Machine-learning estimates, not calculations

We ran surrogate HSE on the Mg-Be pair (Mg_Zr–Be_i) in baddeleyite (zirconium dioxide) and found that its association energy (neutral pair from neutral constituents, > 0 is attractive) is 7.49 eV.
When interstitial S (S_i) diffusion in zincblende gallium(III) phosphide (charge state +1) is calculated with ML-HSE, the migration barrier is 1.29 eV.
When I migration by the vacancy mechanism in SiC (P63mc) (4H, on Si's site, paired with a vacancy of Si, charge +1) is calculated with ML-HSE, the migration barrier is 6.01 eV.
When the I-Li pair (I_O–Li_Ge) in α-quartz germania is calculated with ML-HSE, the association energy (neutral pair from neutral constituents, > 0 is attractive) is 7.32 eV.
We ran ML-r²SCAN on interstitial Mo (Mo_i) diffusion in bixbyite scandia (charge state +3) and found that its migration barrier is 2.21 eV.
We ran surrogate HSE on the As-vacancy pair (As_In–V_O) in bixbyite indium(III) oxide and found that its association energy (As_In⁰ + V_O¹⁺ + e⁻ ⇌ (As_In-V_O)⁰, > 0 is attractive) is 1.09 eV.
When a defect pair of a substitutional Zn impurity at the Ga site and a vanadium interstitial in β-gallium(III) oxide is calculated with ML-predicted HSE (remark: shallow levels aren't counted), the charge-state transition level (2+/1+) referenced to the VBM is 2.48 eV.
When interstitial S (S_i) diffusion in fluorite-type calcium fluoride (charge state -2) is calculated with ML-HSE, the migration barrier is 1.58 eV.
We ran estimated HSE on the Al-Mo pair (Al_Hf–Mo_Hf) in ferroelectric orthorhombic hafnia (remark: shallow levels aren't counted) and found that its charge-state transition level (2+/1+) referenced to the VBM is 0.67 eV.
We ran ML-predicted HSE on Al migration by the interstitial mechanism in InP (F-43m) (zinc-blende, charge +1) and found that its migration barrier is 1.13 eV.
We ran surrogate r²SCAN on interstitial As (As_i) diffusion in bixbyite yttria (charge state +5) and found that its migration barrier is 2.17 eV.
We ran estimated HSE on the Sb-Zn pair (Sb_Si–Zn_Si) in diamond cubic silicon (remark: shallow levels aren't counted) and found that its charge-state transition level (0/1-) under the CBM is 0.85 eV.
When interstitial C (C_i) diffusion in corundum aluminum oxide (charge state +2) is calculated with ML-estimated r²SCAN, the migration barrier is 2.96 eV.
When the P-Si pair (P_La–Si_La) in hexagonal lanthana is calculated with ML-predicted HSE, the association energy (neutral pair from neutral constituents, > 0 is attractive) is 0.88 eV.
We ran surrogate HSE on the Cu-Re pair (Cu_Zn–Re_Zn) in zincite (zinc(II) oxide) and found that its association energy (neutral pair from neutral constituents, > 0 is attractive) is 0.63 eV.
We ran ML-HSE on C on Al's site next to Cd on Al's site in rhombohedral LaAlO3 (R-3c) (remark: shallow levels aren't counted) and found that its charge-state transition level (1+/0) referenced to the VBM is 0.83 eV.
When the C-Ga pair (C_i–Ga_i) in hexagonal gallium(III) nitride is calculated with estimated HSE, the association energy (n-type limit, E_F = E_c, > 0 is attractive) is 2.55 eV.
When the Ge-In pair (Ge_Al–In_Al) in wurtzite aluminum nitride is calculated with ML-HSE, the association energy (Ge_Al¹⁻ + In_Al⁰ ⇌ (Ge_Al-In_Al)¹⁻, > 0 is attractive) is 0.17 eV.
We ran ML-estimated HSE on the Sc-vacancy pair (Sc_Ga–V_Ga) in zincblende gallium(III) arsenide (#216) (remark: shallow levels aren't counted) and found that its acceptor ionization energy (0/1-) is 0.22 eV.
When the Be-C pair (Be_Si–C_O) in alpha-quartz silicon dioxide (#154) is calculated with ML-estimated HSE, the association energy (Be_Si¹⁻ + C_O⁰ ⇌ (Be_Si-C_O)¹⁻, > 0 is attractive) is 2.56 eV.
We ran ML-estimated HSE on N on O's site next to O on Si's site in ZrSiO4 (I41/amd) (remark: shallow levels aren't counted) and found that its acceptor ionization energy (0/1-) is 3.11 eV.
When the P-Cl pair (P_B–Cl_i) in h-boron nitride is calculated with ML-HSE (remark: shallow levels aren't counted), the charge-state transition level (3+/1+) referenced to the VBM is 0.67 eV.
We ran ML-estimated HSE on interstitial Co (Co_i) diffusion in ordered zincblende SiGe (charge state 0) and found that its migration barrier is 0.39 eV.
We ran ML-HSE on the Cl-Ti pair (Cl_O–Ti_Mg) in cubic magnesia (MgO) (#225) and found that its association energy (Cl_O¹⁺ + Ti_Mg²⁺ ⇌ (Cl_O-Ti_Mg)³⁺, > 0 is attractive) is -0.92 eV.
We ran surrogate HSE on the Al-Fe pair (Al_Hf–Fe_Zr) in monoclinic HZO (HfZrO4) (#7) (alloy with ordered site occupancy) and found that its association energy (Al_Hf¹⁻ + Fe_Zr⁴⁻ ⇌ (Al_Hf-Fe_Zr)⁵⁻, > 0 is attractive) is -0.16 eV.
We ran estimated HSE on Si on As's site next to Zn on B's site in c-BAs and found that its association energy (neutral pair from neutral constituents, > 0 is attractive) is 1.11 eV.
When the Re-Zn pair (Re_Hf–Zn_Hf) in zircon-type hafnium orthosilicate is calculated with surrogate HSE (remark: shallow levels aren't counted), the charge-state transition level (5-/6-) referenced to the VBM is 7.24 eV.
We ran ML-HSE on the B-Te pair (B_Si–Te_O) in sinoite (disilicon dinitride oxide) (remark: shallow levels aren't counted) and found that its charge-state transition level (3+/1+) under the CBM is 6.12 eV.
We ran ML-predicted HSE on the Ca-Se pair (Ca_Sn–Se_O) in tetragonal rutile stannic oxide (remark: shallow levels aren't counted) and found that its charge-state transition level (2+/0) referenced to the VBM is 1.56 eV.
We ran ML-estimated HSE on Ba on Ti's site next to Ta on Ti's site in anatase TiO2 (I41/amd) and found that its association energy (Ba_Ti²⁺ + Ta_Ti¹⁺ ⇌ (Ba_Ti-Ta_Ti)³⁺, > 0 is attractive) is -0.15 eV.
When the B-Cl pair (B_Mo–Cl_S) in 2H-molybdenum disulphide is calculated with ML-HSE, the association energy (B_Mo¹⁻ + Cl_S¹⁺ ⇌ (B_Mo-Cl_S)⁰, > 0 is attractive) is 1.12 eV.
When the C-C pair (C_N–C_i) in β-silicon nitride is calculated with ML-HSE (remark: shallow levels aren't counted), the charge-state transition level (2+/1+) referenced to the VBM is 0.09 eV.